Machine-learning estimates, not calculations

Calculations on ZnSiO3 (110) with an In (110) overlayer with estimated r2SCAN+rVV10 (remark: this method failed a lab check: work of separation) yield an interfacial work of separation of 0.73 J/m². Calculations on HfSi (001) with a Mo (110) overlayer with estimated r2SCAN+rVV10 yield an interfacial work of separation of 3.96 J/m². With estimated r2SCAN+rVV10, we obtain for SiC (110) (F-43m) with a K3Bi (10-10) overlayer an interfacial work of separation of 0.69 J/m². Calculations on Fm-3m Au(110) on Fm-3m CsH(110) with estimated r2SCAN+rVV10 (remark: this method failed a lab check: work of separation) yield an interfacial work of separation of 1.2 J/m². With estimated r2SCAN+rVV10, we obtain for PdP2O6 (010) with a Cu2O (110) overlayer an interfacial work of separation of 1.12 J/m². With estimated r2SCAN+rVV10, we obtain for TaSi2 (10-11) with a hexagonal YSi2 (11-20) overlayer an interfacial work of separation of 2.16 J/m². With estimated r2SCAN+rVV10, we obtain for MoN (11-20) with a Zr3Al3C5 (0001) overlayer an interfacial work of separation of 3.41 J/m². Calculations on HgF2 (110) with a Rb2O (110) overlayer with estimated r2SCAN+rVV10 yield an interfacial work of separation of 1.94 J/m². Calculations on Ag (001)/VSi2 (0001) with estimated r2SCAN+rVV10 (remark: this method has passed no lab check, and failed one on pairs that react) yield an interfacial work of separation of 2.13 J/m². With estimated r2SCAN+rVV10, we obtain for NiF2 (100) with a Ga2AsP (100) [zincblende (110)] overlayer an interfacial work of separation of 0.37 J/m². Calculations on TiN (001)/Re-terminated ReB2 (0001) with estimated r2SCAN+rVV10 (remark: this method has passed no lab check, and failed one on pairs that react) yield an interfacial work of separation of 2.96 J/m². With estimated r2SCAN+rVV10, we obtain for CuBS2 (101) with a CdP2 (010) overlayer an interfacial work of separation of 0.85 J/m². With estimated r2SCAN+rVV10, we obtain for Fm-3m Pd(111) on P63/mcm Hf5Al3N(10-10) an interfacial work of separation of 4.82 J/m². Calculations on NbAs (101) with a Cu (110) overlayer with estimated r2SCAN+rVV10 yield an interfacial work of separation of 2.67 J/m². With estimated r2SCAN+rVV10, we obtain for Ti2AlC (0001) with a Zr2Ni (211) overlayer an interfacial work of separation of 3.87 J/m². With estimated r2SCAN+rVV10, we obtain for monoclinic Ga2O3 (100) with a FeAs2 (101) overlayer an interfacial work of separation of 0.76 J/m². With estimated r2SCAN+rVV10, we obtain for HfS2 (0001) with a Zr2N2S (0001) overlayer an interfacial work of separation of 0.65 J/m². Calculations on Ta2O5 (100) with a PdGe (011) overlayer with estimated r2SCAN+rVV10 (remark: this method failed a lab check: work of separation) yield an interfacial work of separation of 0.69 J/m². With estimated r2SCAN+rVV10, we obtain for P-6m2 MoP(10-10) on Fd-3m Si(111) (remark: this method failed a lab check: work of separation) an interfacial work of separation of 2.35 J/m². With estimated r2SCAN+rVV10, we obtain for Ca (001)/RuO2 (101) (remark: this method has passed no lab check, and failed one on pairs that react) an interfacial work of separation of 3.78 J/m². Calculations on Pm-3m VTc(100) on P-3m1 MgBe2N2(0001) with estimated r2SCAN+rVV10 (remark: this method failed a lab check: work of separation) yield an interfacial work of separation of 2.01 J/m². Calculations on P63/mmc TiSe(10-10) on Pm-3m HfIr3(100) with estimated r2SCAN+rVV10 yield an interfacial work of separation of 3.7 J/m². Calculations on Pm-3n Mo3Si(111) on Cmce Ga(001) with estimated r2SCAN+rVV10 yield an interfacial work of separation of 3.43 J/m². With estimated r2SCAN+rVV10, we obtain for ScAl3C3 (0001) with a NbAs (001) overlayer (remark: this method failed a lab check: work of separation) an interfacial work of separation of 2.48 J/m².